ML estimates for possibly hypothetical materials.

formula; space group; system; theory; remark; trap level Et − Ev (1+/0) [eV]
Pb2(BO3)Br; P321; N on O's site; ML-hybrid DFT (HSE06); further charges may be stable; 0.49
Ni4Ta2O9; P-3c1; oxygen self-interstitial; ML-r2SCAN with HSE06 band edges; further charges may be stable; 0.80
titanium dioxide; I4_1/amd; hydrogen interstitial; ML-r2SCAN with HSE06 band edges; further charges may be stable; 3.66
Mo3Te2Se4; P-6m2; substitutional bromine impurity at the tellurium site; ML-DD-RSH-CAM; further charges may be stable; 0.89